# Learned estimates of DFT results for known or invented materials (not calculations)

[ML-r2SCAN+rVV10 with HSE06 band edges] Co(10-10)/monolayer MoSi2N4 (remark: this method failed a lab check): electron injection barrier = 0.05 eV
[ML-r²SCAN] La24In8CoRh3C4 (space group P-6m2): formation enthalpy = -0.46 eV/atom
[ML-r2SCAN with HSE06 band edges] BaTaTi2TlO9 (space group P21), O vacancy (remark: further charges may be stable): (+/0) defect level above the top of the valence band = 2.98 eV
[ML-r²SCAN] TlBO3 (space group R-3c) (remark: without LO-TO splitting): highest optical phonon frequency at Γ = 1212 cm^-1
[ML-r2SCAN+rVV10] Y4Bi2TeSe2S6 (001) surface (space group P2_1/c), from the bulk band edges: valence band maximum below the vacuum level = 5.94 eV
[ML-r²SCAN] AgNbO4 (space group P2_1/c): estimated bandgap energy = 0.46 eV
[ML-r2SCAN+rVV10] P213 RhSi(100) on Cmc21 Rb2Se3(010) (remark: this method failed a lab check): work of separation = 0.85 J m⁻²
[ML-r²SCAN] Na4Al3Ge3O12Cl (space group P2) (remark: without LO-TO splitting): highest optical phonon frequency at Γ = 936 cm^-1
[ML-HSE06 + spin-orbit coupling] In0.3125Ga0.6875As0.4375Sb0.5625/InxAl1−xSb (x = 0.125) on a (110) Al0.4375Ga0.5625As0.5625Sb0.4375 substrate (remark: this method failed a lab check): conduction-band offset (In0.125Al0.875Sb minus In0.3125Ga0.6875As0.4375Sb0.5625) = 0.20 eV
[ML-r²SCAN] Ba9HfAl12VIn9 (space group Cmcm), (130) surface: E_ads(C) from r2SCAN = 2.26 eV
[ML-r²SCAN] Ba2MgNbO6 (space group I4/m), (121) surface: r2SCAN-calculated adsorption energy E_ads for H2O = -1.12 eV
[ML-r2SCAN+rVV10] PuSb (10-12) surface (space group P6_3mc): WF = 3.68 eV